Values estimated by a neural network for known or invented materials (not first-principles results).

monoclinic Ge1 Hf2 Rh1 in P2₁/m | ML-r2SCAN | Drude plasma frequency: 3.6 eV
trigonal Ag13 Ba21 Bi5 Sn1 in P3m1 | ML-r2SCAN | Drude plasma frequency: 0.9 eV
Nb3InP in Cmcm | ML-r2SCAN | Drude plasma frequency: 3.1 eV
Sc2Al10FeNi in P312 | ML-r2SCAN | Drude plasma frequency: 3.1 eV
monoclinic Al1 Ga3 Y6 in P2₁/m | ML-r2SCAN | Drude plasma frequency: 1.5 eV
tetragonal Dy9 O5 Sb5 in P4/n | ML-r2SCAN | Drude plasma frequency: 2.3 eV
orthorhombic In2 Sb5 Sn3 Sr5 in Immm | ML-r2SCAN | Drude plasma frequency: 3.0 eV
orthorhombic Al3 Cu2 Ni1 Sc2 Ti1 in Amm2 | ML-r2SCAN | Drude plasma frequency: 2.9 eV
orthorhombic Au1 Ba2 Cu1 in Amm2 | ML-r2SCAN | Drude plasma frequency: 3.5 eV
trigonal Al2 Be7 Co1 Fe2 in P3̄ | ML-r2SCAN | Drude plasma frequency: 3.1 eV
rhombohedral Sc3 Te4 in R3m | ML-r2SCAN+rVV10 | Drude plasma frequency: 2.0 eV
rhombohedral Ag1 Au6 Mn2 Ni3 Sc1 in R3 | ML-r2SCAN | Drude plasma frequency: 3.9 eV
trigonal Bi1 Sc10 Sn1 in P3m1 | ML-r2SCAN | Drude plasma frequency: 1.5 eV
Hf10NbC3 in P1 | ML-r2SCAN, from the Fermi surface | average unscreened plasma frequency: 1.8 eV
orthorhombic Al6 Au1 Pd5 in Immm | ML-r2SCAN | Drude plasma frequency: 7.3 eV
orthorhombic Cr1 Os7 Ru4 Sb21 Th7 in Pbcm | ML-r2SCAN | Drude plasma frequency: 1.9 eV
orthorhombic Ga2 Sc1 Zn1 in Ama2 | ML-r2SCAN | Drude plasma frequency: 5.2 eV
tetragonal Pr1 Rh1 Sn3 in I4mm | ML-r2SCAN | Drude plasma frequency: 3.5 eV
rhombohedral Bi2 C4 Lu4 Nb1 Y2 in R3 | ML-r2SCAN | Drude plasma frequency: 2.6 eV
Sc5Np2O in I4/mcm | ML-r2SCAN | Drude plasma frequency: 1.5 eV
ZrMn11B in C2/m | ML-r2SCAN | Drude plasma frequency: 1.4 eV
tetragonal Ca1 Pt4 Zn8 in I4/mmm | ML-r2SCAN | Drude plasma frequency: 5.9 eV
triclinic Al3 Cu3 La2 Mn4 in P1̄ | ML-r2SCAN | Drude plasma frequency: 1.8 eV
orthorhombic Ge7 Mg3 Rh2 in Cmmm | ML-r2SCAN | Drude plasma frequency: 4.4 eV